At the ML-r2SCAN+U level, Ba4SrFeSb2O12 (space group R-3m) shows a free-carrier plasma frequency of 0.78 eV. According to ML-r2SCAN, La10Ca (space group C2/m, No. 12) has a free-carrier plasma frequency of 2.31 eV. At the ML-r2SCAN level, Pt2Al3Si (space group Cmc21) shows a free-carrier plasma frequency of 5.14 eV. According to ML-r2SCAN, Heusler Ni2TiIn has a free-carrier plasma frequency of 3.91 eV. According to ML-r2SCAN, AlRu8 (space group I4/mmm) has a free-carrier plasma frequency of 4.32 eV. At the ML-r2SCAN+rVV10 level, KBi2 (space group Cmcm, No. 63) shows a free-carrier plasma frequency of 5.43 eV. According to ML-r2SCAN, Ag3InO6 (space group P31m, No. 157) has a free-carrier plasma frequency of 1.34 eV. According to ML-r2SCAN, from the Fermi surface, Ba6GaAg9Sn2 (space group Fmmm, No. 69) has an average unscreened plasma frequency of 2.15 eV.